Machine-learning estimates, not calculations

## 4H-SiC, Ga atom occupying a Si site next to H in place of one C atom
ML-estimated HSE06 results
equilibrium binding energy at mid-gap: 0.27 eV

## C [Fd-3m], Ru at a C site next to Si on the C site
surrogate HSE06 results
neutral binding energy: -0.53 eV

## hafnon, HfSiO4, Y on the Hf sublattice with La occupying one Hf site as its nearest neighbour
surrogate HSE06 results
remark: shallow levels aren't counted
-1/-2 charge-state transition energy above the VBM: 0.83 eV

## β-Ga2O3, complex of Zn in place of one Ga atom and a C atom at an interstitial site
estimated HSE06 results
pair binding energy at total charge 0: 0.71 eV

## zinc-blende GaP, Nb on Ga's site next to S on P's site
ML-HSE06 results
binding energy of the pair in charge state +2: -0.23 eV

## AlN [P63mc], S atom at an interstitial site in the +2 charge state, wurtzite
ML-predicted r2SCAN results
migration barrier: 1.68 eV

## zircon, ZrSiO4, nearest-neighbor pair of substitutional oxygen on the silicon sublattice and lanthanum on the silicon site
surrogate HSE06 results
binding energy (positive if they attract) (between neutral defects): 2.08 eV

## A-type La2O3, C substituting for La immediately neighbouring the Si-on-O substitution
ML-predicted HSE06 results
complex binding energy with E_F at the conduction band's bottom: 0.96 eV

## Mo [Im-3m], N_Mo–V_Mo complex, bcc
estimated r2SCAN results
rate-limiting migration barrier: 1.48 eV

## In2O3, vacancy-assisted Cd on In sites (with V_In) in the -4 charge state, bixbyite
estimated HSE06 results
diffusion barrier: 2.08 eV

## InGaZnO4 [P2/m], Mn on In's site next to interstitial O, an ordered alloy
ML-HSE06 results
Fermi-level-dependent binding energy at the valence band's top: -0.06 eV

## silicon, complex of gold on the silicon site and a Be_Si substitution
ML-estimated HSE06 results
energy released by the reaction Au_Si(+1) + Be_Si(-2) → Au_Si–Be_Si(-1): 1.32 eV

## zinc-blende GaSb, Ni_i with charge +2
ML-predicted r2SCAN results
migration enthalpy: 0.53 eV

## bulk hexagonal BN, nearest-neighbour configuration of substitutional Nb on the B site and the Be_B substitutional defect
ML-predicted HSE06 results
remark: shallow levels aren't counted
CBM-referenced depth of ε(+1/0): 2.83 eV

## α-quartz GeO2 [P3121], complex of Cd substituting for Ge and a single Fe atom replacing Ge at nearest-neighbour separation
ML-estimated HSE06 results
energy lowering upon pairing, Cd_Ge(0) + Fe_Ge(0) → Cd_Ge–Fe_Ge(0): 1.1 eV

## wurtzite ZnO [P63mc], complex of an extra Fe atom between lattice sites and substitutional Li on the Zn site at nearest-neighbour separation
ML-predicted HSE06 results
remark: shallow levels aren't counted
thermodynamic charge transition level (+2/+1) from the valence band: 0.97 eV

## α-Al2O3, Ti at a site normally held by Al paired with Na on the Al sublattice at nearest-neighbour distance
ML-HSE06 results
binding energy in the neutral charge state: 3.78 eV

## zinc-blende AlAs, Zn on the Al sublattice as a nearest neighbour of interstitial Be
surrogate HSE06 results
binding energy for E_F pinned at mid-gap: 1.13 eV

## HfO2 [P21/c], migration of interstitial W, monoclinic, charge +4
ML-predicted r2SCAN results
migration enthalpy: 2.69 eV

## cubic Sc2O3 [Ia-3], nearest-neighbor pair of S in place of one O atom and substitutional Ge on the Sc sublattice
ML-estimated HSE06 results
energy lowering upon pairing, Ge_Sc(+1) + S_O(+2) → Ge_Sc–S_O(+3): 0.54 eV

## monoclinic ZrO2, nearest-neighbor pair of a Te_O substitution and a Fe_Zr substitution
estimated HSE06 results
remark: shallow levels aren't counted
CBM-referenced depth of ε(-1/-2): 1.83 eV

## bixbyite Y2O3, Cu_i defect adjacent to one N atom in place of a host O atom
ML-estimated HSE06 results
binding energy (positive if they attract) (N_O(0) + Cu_i(+1) → N_O–Cu_i(+1)): 0.94 eV

## anatase TiO2, complex of B at a Ti site and a vacant Ti site
surrogate HSE06 results
remark: shallow levels aren't counted
ε(0/-1) above the valence band maximum: 1.14 eV

## wurtzite GaN [P63mc], Cl on N's site next to interstitial vanadium (V, which isn't a vacancy)
ML-predicted DFT-HSE06 results
pair binding energy (energy released on pairing) for Cl(N)[0] + vanadium(i)[+] ⇌ (Cl(N)-vanadium(i))[+]: 0.75 eV